{"formula": "SiGe (Ge content 56.25%)/SiGe (Ge content 12.5%), (110) orientation, at the in-plane lattice constant of Si0.875Ge0.125", "xc": "ML-HSE06 + spin-orbit coupling", "remark": "this method failed a lab check", "valence band offset of the first layer with respect to the second layer [eV]": 0.47}
{"formula": "InGaAs (In content 68.75%)/ZnS0.3125Se0.4375Te0.25, (001) orientation, at the in-plane lattice constant of GaAs", "xc": "ML-HSE06 + spin-orbit coupling", "remark": "this method failed a lab check", "valence band offset of the first layer with respect to the second layer [eV]": 0.79}
{"formula": "In0.125Ga0.875As0.625Sb0.375/Al0.3125Ga0.6875As0.625P0.375 on InP(001)", "xc": "ML-HSE06 + spin-orbit coupling", "remark": "this method failed a lab check", "valence band offset of the first layer with respect to the second layer [eV]": 0.42}
{"formula": "InAlAs (In content 62.5%)/InAs, (001) orientation, at the in-plane lattice constant of AlSb", "xc": "ML-HSE06 + spin-orbit coupling", "remark": "this method failed a lab check", "valence band offset of the first layer with respect to the second layer [eV]": -0.05}
{"formula": "InAlP (In content 87.5%)/Al0.5Ga0.5As0.4375Sb0.5625, (110) orientation, at the in-plane lattice constant of GaAs", "xc": "ML-HSE06 + spin-orbit coupling", "remark": "this method failed a lab check", "valence band offset of the first layer with respect to the second layer [eV]": -0.89}
{"formula": "GaN/In0.0625Al0.1875Ga0.75N, (10−10) orientation, at the in-plane lattice constant of AlN", "xc": "ML-HSE06 + spin-orbit coupling", "remark": "this method failed a lab check", "valence band offset of the first layer with respect to the second layer [eV]": 0.04}
{"formula": "In0.6875Al0.3125As0.875P0.125/InAs, (001) orientation, at the in-plane lattice constant of GaAs", "xc": "ML-HSE06 + spin-orbit coupling", "remark": "this method failed a lab check", "valence band offset of the first layer with respect to the second layer [eV]": -0.32}
{"formula": "InGaAs (In content 68.75%)/HgMgSe (Hg content 31.25%), (001) orientation, at the in-plane lattice constant of Zn0.375Cd0.625Se", "xc": "ML-HSE06 + spin-orbit coupling", "remark": "this method failed a lab check", "valence band offset of the first layer with respect to the second layer [eV]": 1.04}